monoclinic Zn2FeZr3N6 (space group P21/m, No. 11), (1 0 0)-oriented surface | ML-DFT-r2SCAN | ΔE_H* (r2SCAN): -0.50 eV
hexagonal Mg3Zn11 (space group P-6m2, No. 187), (11-20)-oriented surface | an ML model of the study of adsorption in HSE06+D4 (starting from r2SCAN's structures) | S adsorption energy (HSE06+D4): -1.72 eV
monoclinic Pd3RhSi4 (space group Pm, No. 6), (0 1 1)-oriented surface | ML-RPBE | RPBE adsorption energy of H: -0.50 eV
orthorhombic Ga4P3Se (space group Cmmm, No. 65), (1 3 1)-oriented surface | ML-RPBE | RPBE adsorption energy of N: 0.72 eV
rhombohedral Cd4CaSe5 (space group R3m, No. 160), (20-25)-oriented surface | an ML model of the study of adsorption in HSE06 (starting from r2SCAN's structures) | adsorption energy E_ads of CO calculated with the HSE06 hybrid functional: -0.25 eV
tetragonal LiCa3O4 (space group I4/mmm, No. 139), (2 1 3)-oriented surface | ML-DFT-r2SCAN | ΔE_H2O* (r2SCAN): -1.25 eV
Ba4Ru3O10 (space group P21/c), (100) surface | ML-DFT-r2SCAN | ΔE_CO* (r2SCAN): -1.01 eV
TaTe2 (space group Fmm2), (010) surface | an ML model of the study of adsorption in HSE06+D4 (starting from r2SCAN's structures) | H adsorption energy (HSE06+D4): -0.03 eV
triclinic Th2Ga3Fe3Mo3C5 (space group P-1, No. 2), (1 0 4)-oriented surface | ML-BEEF-vdW, on RPBE's structures | energy of adsorption E_ad of hydrogen at the BEEF-vdW level: -0.58 eV
W3Mo4 (space group I4/mmm), (110) surface | ML-RPBE | RPBE adsorption energy of H: -0.64 eV
orthorhombic NbFeS (space group Pnma, No. 62), (2 1 0)-oriented surface | an ML model of the study of adsorption in HSE06 (starting from r2SCAN's structures) | adsorption energy E_ads of OH calculated with the HSE06 hybrid functional: -1.17 eV
trigonal Pa2ZrTi3 (space group P-3m1, No. 164), (10-12)-oriented surface | ML-RPBE | RPBE adsorption energy of H: -0.82 eV
orthorhombic Rh3Ge (space group Pmmn, No. 59), (0 0 1)-oriented surface | ML-DFT-r2SCAN | ΔE_H* (r2SCAN): -0.66 eV
cubic ZnW3 (space group Fm-3m, No. 225), (1 1 0)-oriented surface | an ML model of the study of adsorption in HSE06+D4 (starting from r2SCAN's structures) | HSE06-D4 adsorption energy of CO: -2.59 eV
trigonal Mo2Nb (space group P-3m1, No. 164), (01-11)-oriented surface | ML-RPBE | RPBE adsorption energy of H: -0.68 eV
monoclinic ZrV5C6 (space group C2/m, No. 12), (1 3 1)-oriented surface | an ML model of the study of adsorption in HSE06+D4 (starting from r2SCAN's structures) | O adsorption energy (HSE06+D4): 0.00 eV
tetragonal Nb4WGe5Sb5 (space group P4/n, No. 85), (0 0 1)-oriented surface | an ML model of the study of adsorption in HSE06+D4 (starting from r2SCAN's structures) | F adsorption energy (HSE06+D4): 0.02 eV
InSn2Bi (space group I4/mmm), (100) surface | ML-RPBE | RPBE adsorption energy of H: 0.51 eV
tetragonal Ti3InAl4 (space group P4/mmm, No. 123), (1 0 4)-oriented surface | an ML model of the study of adsorption in HSE06+D4 (starting from r2SCAN's structures) | N adsorption energy (HSE06+D4): -2.34 eV
monoclinic BeAl2SiP4 (space group Pc, No. 7), (2 3 0)-oriented surface | an ML model of the study of adsorption in HSE06 (starting from r2SCAN's structures) | adsorption energy E_ads of CO calculated with the HSE06 hybrid functional: -0.70 eV
CuCd2 (space group Pnnm), (010) surface | ML-RPBE | RPBE adsorption energy of N: 1.85 eV
orthorhombic Pd3Se (space group Cmcm, No. 63), (3 3 1)-oriented surface | ML-RPBE | RPBE adsorption energy of CH3: 1.16 eV
tetragonal Pr2RuIrGe2 (space group P-4m2, No. 115), (0 0 1)-oriented surface | ML-RPBE | RPBE adsorption energy of O: -0.77 eV
CuAl3O6 (space group P-3m1), (0001) surface | ML-RPBE | RPBE adsorption energy of H: -1.75 eV
tetragonal UGeS (space group P4/nmm, No. 129), (1 0 1)-oriented surface | ML-RPBE | RPBE adsorption energy of CO: -0.65 eV
Mn3Cu6Si4Te6S6 (space group C2), (101) surface | ML-RPBE | RPBE adsorption energy of H: -0.18 eV
rhombohedral Ba4La12Sb3As9 (space group R-3m, No. 166), (0001)-oriented surface | an ML model of the study of adsorption in HSE06+D4 (starting from r2SCAN's structures) | HSE06-D4 adsorption energy of CO: -1.42 eV
tetragonal Al4B2Ir9 (space group P4/mbm, No. 127), (2 0 1)-oriented surface | ML-RPBE | RPBE adsorption energy of O: -0.29 eV
SrCo2Fe9 (space group R-3m), (0001) surface | an ML model of the study of adsorption in HSE06+D4 (starting from r2SCAN's structures) | HSE06-D4 adsorption energy of CO: -2.12 eV
tetragonal Mo5CrGa2 (space group P-4m2, No. 115), (1 0 0)-oriented surface | ML-RPBE | RPBE adsorption energy of H: -0.78 eV
TiTaSe (space group P4/nmm), (001) surface | ML-DFT-r2SCAN | ΔE_H* (r2SCAN): 0.83 eV
tetragonal Sc4Ir3Ag (space group P4/mmm, No. 123), (1 0 3)-oriented surface | ML-RPBE | RPBE adsorption energy of N: -1.15 eV